Surrogate-model predictions

Task: estimate the estimated r2SCAN+rVV10 result for cubic CaO(100) on rhombohedral IrF3(10-14).
Answer: work of separation W_sep 1.76 J/m^2

Q: What does estimated r2SCAN+rVV10 give for Pnnm Pd2B(010) on P63mc BeO(11-20) (remark: this method failed a lab check: work of separation)?
A: The work of separation W_sep is 0.81 J/m^2.

Q: What does estimated r2SCAN+rVV10 give for cubic BaNbO3(111) on orthorhombic Zr3AlN(001)?
A: The work of separation W_sep is 2.23 J/m^2.

Q: What does estimated r2SCAN+rVV10 give for TiN(001)/Co-terminated CoSi(111) (remark: this method has passed no lab check, and failed one on pairs that react)?
A: The work of separation W_sep is 1.91 J/m^2.

Q: What does estimated r2SCAN+rVV10 give for cubic Ca(100) on cubic GaAs(100) (remark: this method failed a lab check: work of separation)?
A: The work of separation W_sep is 3.22 J/m^2.

Task: estimate the estimated r2SCAN+rVV10 result for cubic ScPt3(100) on face-centered cubic Ni(111).
Answer: work of separation W_sep 4.07 J/m^2

Task: estimate the estimated r2SCAN+rVV10 result for TiSi2(010) (Cmcm) on rhombohedral TlSbTe2(11-20) (remark: this method failed a lab check: work of separation).
Answer: work of separation W_sep 1.37 J/m^2

Task: estimate the estimated r2SCAN+rVV10 result for hexagonal Ru(10-11) on tetragonal NbTe4(110).
Answer: work of separation W_sep 2.36 J/m^2